Al3Ni9Sb2 (#221)
functional: ML-r2SCAN meta-GGA
absorption of a small sphere in water (400 to 700 nm): 21.5 μm²/μm³